| crystal | space group | case | theory | remark | result |
|---|---|---|---|---|---|
| O impurity in Al at T = 800 K | - | - | ML-DFT (r2SCAN) | - | intergranular segregation free energy -0.30 eV |
| IrPt2Cu | R-3m, #166 | - | ML-hybrid DFT (HSE06) | - | estimated Eg 0.00 eV |
| Tl3Ba2NpS6 | C2/m, #12 | - | ML-r2SCAN+rVV10 | - | electron effective mass m* 7.1 m₀ |
| V (110) bonded to YAlO3 (100) | - | - | ML-r2SCAN+rVV10 with HSE06 band edges | - | n-SBH 2.53 eV |
| Mg2InO4 | P1, #1 | (011) surface plane, from the bulk band edges | ML-hybrid DFT (HSE06) | - | ionization energy 6.61 eV |
| monolayer ZrSe3 contacted by Ni (100) | - | - | ML-r2SCAN+rVV10 with HSE06 band edges | this method failed a lab check | n-SBH 0.17 eV |
| CoAl (110) bonded to La-ended La2SiO5 (010) | - | - | ML-r2SCAN+rVV10 with HSE06 band edges | - | n-SBH 2.35 eV |
| monolayer BiOBr contacted by Cu3Au (111) | - | - | ML-r2SCAN+rVV10 with HSE06 band edges | this method failed a lab check | n-SBH -0.33 eV |
| IrGa/GaN (10-10) stack | - | - | ML-r2SCAN with HSE06 band edges | this method failed a lab check | n-SBH 1.05 eV |
| Ca2MnSb2 | P213, #198 | Si_Sb | ML-hybrid DFT (HSE06) | further charges may be stable | donor level (+1/0) above Ev 0.01 eV |
| PdGa5/GaP (100) stack | - | - | ML-DFT (r2SCAN) | - | interfacial energy 0.66 J m⁻² |
| MgSnB2PN5 | P21, #4 | - | ML-DFT (r2SCAN) | - | low-frequency dielectric constant 11.0 |
| amorphous Sn20.7Si7.2Ga6.5O65.6 | - | - | ML-r2SCAN+rVV10 | a learned potential made the glass | formation energy -2.00 eV atom⁻¹ |
| YZn3Si | I4mm | - | ML-DFT (r2SCAN) | - | incompressibility 95 GPa |
| LaInS3 | Pnma | Sm on La's site | ML-r2SCAN with HSE06 band edges | further charges may be stable; 4f levels left out | donor level (+1/0) above Ev 0.01 eV |
| BaGeTe4 | P4/nbm, #125 | - | ML-r2SCAN and r2SCAN+rVV10 | - | low-frequency dielectric constant 15.5 |